Estimates only: a machine-learned model predicted what each named method would give, and no value below is a calculation or measurement. Some random noise has been added.

ML-HSE predicts the neutral-interstitial binding energy for the complex formed when interstitial Co joins a dopant-vacancy complex of composition B4V in diamond cubic Si (Fd-3m) to be 1.9 eV.
Based on ML-HSE, the total complex binding energy (summed formation energies of the neutral constituents minus that of the neutral cluster) for a cluster of two N and one Ga substituted next to a vacancy in diamond-cubic Ge (Fd-3m) is estimated at 4.0 eV.
The ML-HSE result for the binding energy (positive if they attract) (between neutral defects) of Ba on Si's site next to N on Si's site in diamond cubic Si (Fd-3m) is 2.9 eV.
Our ML-HSE estimate of the stepwise interstitial binding energy for the dopant-decorated vacancy N2V in diamond cubic elemental silicon (Fd-3m) after capturing the Li_i defect (remark: all defects neutral) is about 1.84 eV.
Modelling the Ti–Fe complex (Ti_i–Fe_i) in diamond cubic Si with ML-HSE, one finds that the E_bind (energy released on pairing) for neutral defects is 1.4 eV.
Estimated association energy (neutral pair from neutral constituents, isolated defects minus complex) for a chromium–molybdenum defect pair (Crᵢ–Moᵢ) in diamond cubic Si (ML-HSE): 1.0 eV.
According to ML-HSE, the binding energy Eb (energy cost of separating the pair) for neutral pair from neutral constituents for a complex of Si-site Pt and Si-site Cr (Pt_{Si}–Cr_{Si}) in zinc-blende SiGe (ordered alloy structure) equals 0.5 eV.
For reference, the ML-HSE binding energy of the added interstitial for an interstitial W atom held at a single Sb2V defect in silicon (remark: all defects neutral) is 2.95 eV.
If ML-HSE is used for the defect in diamond-cubic Ge (Fd-3m) made by adding a single Au interstitial to a monovacancy with three In substituted in its first shell, the resulting attachment energy (one extra neutral interstitial joining a neutral cluster, positive if bound) is about 3.3 eV.
ML-HSE | the yttrium-silver pair (Y(Ge)–Ag(i)) in zinc blende SiGe (F-43m, an ordered alloy) | binding energy Eb for neutral pair from neutral constituents (energy released on pairing) | 2.9 eV
With the ML-HSE functional, the E_bind for neutral defects (isolated defects minus complex) for the N_{i}–Ba_{Si} complex in zinc-blende Si0.5Ge0.5 (ordered alloy) works out to 1.83 eV.
The ML-HSE prediction for the binding energy (positive if they attract) (between neutral defects) of the S_i-Cd_Ge complex in zinc blende Si0.5Ge0.5 (ordered alloy) is 1.28 eV.
Density functional theory with ML-HSE puts the binding energy (positive if they attract) (between neutral defects) for H on Si's site next to interstitial vanadium in diamond cubic Si (Fd-3m) at about 2.8 eV.
Density functional theory with ML-HSE puts the binding energy (neutral pair from neutral constituents, > 0 is attractive) for silver at an interstitial site neighboring zinc at the germanium position (Ag_i–Zn_Ge) in zincblende Si0.5Ge0.5 (chemically ordered alloy) at about 1.3 eV.
The ML-HSE prediction for the binding energy (positive if they attract) (between neutral defects) of Ba on Ge's site next to W on Ge's site in zinc-blende SiGe (F-43m, an ordered alloy) is about 0.9 eV.
For a system consisting of the barium–vacancy pair in diamond-cubic Ge, the ML-HSE pairing energy (neutral defects, positive if bound) is 3.2 eV.
If you need the incremental binding energy (separate cluster and interstitial minus the combined complex, all neutral) for the vacancy-dopant cluster Se4V in Si-I after capturing the Na interstitial, ML-HSE gives about 1.8 eV.
According to ML-HSE, the pairing energy (neutral pair from neutral constituents, energy released on pairing) for Wᵢ–Pdᵢ in Si-I equals 1.1 eV.
